Surrogate-model predictions

Fm-3m Pt(110) on F-43m GaP(100) by ML-estimated r2SCAN+rVV10 (remark: this method failed a lab check: work of separation) → W_sep 4.16 J m⁻²
niobium-germanium(100) on a hexagonal cadmium selenide (11-20) substrate by ML-estimated r2SCAN+rVV10 (remark: this method failed a lab check: work of separation) → W_sep 2.03 J m⁻²
Cr5B3(101) on a zinc oxide (11-20) substrate by ML-estimated r2SCAN+rVV10 (remark: this method failed a lab check: work of separation) → W_sep 2.78 J m⁻²
La2BiO2(101) on an antimony triiodide (01-12) substrate by ML-estimated r2SCAN+rVV10 (remark: this method failed a lab check: work of separation) → W_sep 1.27 J m⁻²
holmium arsenide (100) on a strontium hydride (011) substrate by ML-estimated r2SCAN+rVV10 (remark: this method failed a lab check: work of separation) → W_sep 0.86 J m⁻²
ruthenium aluminide (100) on an iron(110) substrate by ML-estimated r2SCAN+rVV10 → W_sep 4.87 J m⁻²
AlInAs2(100) [zincblende (110)] on an AlInP2(112) [zincblende (110)] substrate by ML-estimated r2SCAN+rVV10 → W_sep 1.96 J m⁻²
copper germanium telluride (010) on a CuScS2(11-20) substrate by ML-estimated r2SCAN+rVV10 (remark: this method failed a lab check: work of separation) → W_sep 0.46 J m⁻²
trigonal germanium dioxide (01-11) on a barium selenide (100) substrate by ML-estimated r2SCAN+rVV10 → W_sep 1.09 J m⁻²
P213 RuSi(100) on Fm-3m CeO2(111) by ML-estimated r2SCAN+rVV10 → W_sep 1.77 J m⁻²
neodymium(0001) on a NdCd(111) substrate by ML-estimated r2SCAN+rVV10 → W_sep 1.88 J m⁻²
Pnma PtGe(011) on Pm-3m LaPd3(111) by ML-estimated r2SCAN+rVV10 → W_sep 2.42 J m⁻²